Values estimated by a neural network (not first-principles results).

melt-quenched amorphous SiO2–Y2O3–Nb2O5 (61.1 mol% SiO2, 27.8 mol% Y2O3, 11.1 mol% Nb2O5) by ML-r2SCAN+rVV10 (remark: a learned potential made the glass) -> mass per unit volume 4.01 g cm⁻³
a-Co78La14B8 (at.%) by ML-r²SCAN (remark: a learned potential made the glass) -> mass per unit volume 7.86 g cm⁻³
amorphous In61Bi39 oxide by ML-r2SCAN+rVV10 (remark: a learned potential made the glass) -> mass per unit volume 7.54 g cm⁻³
melt-quenched amorphous Ta2O5–TiO2–ZrO2–Bi2O3 (28.6 mol% Ta2O5, 49 mol% TiO2, 15 mol% ZrO2, 7.5 mol% Bi2O3) by ML-r2SCAN+rVV10 (remark: a learned potential made the glass) -> mass per unit volume 6.51 g cm⁻³
melt-quenched amorphous As16Sb26Te22Se36 (at.%) by ML-r2SCAN+rVV10 (remark: a learned potential made the glass) -> mass per unit volume 5.27 g cm⁻³
melt-quenched amorphous Ge4As11Sb23Se62 (at.%) by ML-r2SCAN+rVV10 (remark: a learned potential made the glass) -> mass per unit volume 4.86 g cm⁻³
amorphous S67Hf23P10 oxide by ML-r2SCAN+rVV10 (remark: a learned potential made the glass) -> mass per unit volume 3.84 g cm⁻³
amorphous Zn64Zr36 oxide by ML-r2SCAN+rVV10 (remark: a learned potential made the glass) -> mass per unit volume 5.53 g cm⁻³
melt-quenched amorphous Ta2O5–CaO (36.1 mol% Ta2O5, 63.9 mol% CaO) by ML-r2SCAN+rVV10 (remark: a learned potential made the glass) -> mass per unit volume 6.10 g cm⁻³
amorphous Y93Ti7 oxide by ML-r2SCAN+rVV10 (remark: a learned potential made the glass) -> mass per unit volume 5.04 g cm⁻³
amorphous Sb66Sn34 oxide by ML-r2SCAN+rVV10 (remark: a learned potential made the glass) -> mass per unit volume 6.01 g cm⁻³
melt-quenched amorphous SrO–HfO2–Al2O3 (50 mol% SrO, 38.9 mol% HfO2, 11.1 mol% Al2O3) by ML-r2SCAN+rVV10 (remark: a learned potential made the glass) -> mass per unit volume 5.88 g cm⁻³
melt-quenched amorphous Ge33Se47S20 (at.%) by ML-r2SCAN+rVV10 (remark: a learned potential made the glass) -> mass per unit volume 3.73 g cm⁻³
melt-quenched amorphous GeO2–Nb2O5–ZrO2 (54.7 mol% GeO2, 16.3 mol% Nb2O5, 29.1 mol% ZrO2) by ML-r2SCAN+rVV10 (remark: a learned potential made the glass) -> mass per unit volume 4.35 g cm⁻³
melt-quenched amorphous Si0.65Y0.27Sr0.08O1.48N0.2 by ML-r2SCAN+rVV10 (remark: a learned potential made the glass) -> mass per unit volume 3.48 g cm⁻³
melt-quenched amorphous Al2O3–La2O3–SiO2 (70.8 mol% Al2O3, 17.9 mol% La2O3, 11.3 mol% SiO2) by ML-r2SCAN+rVV10 (remark: a learned potential made the glass) -> mass per unit volume 3.88 g cm⁻³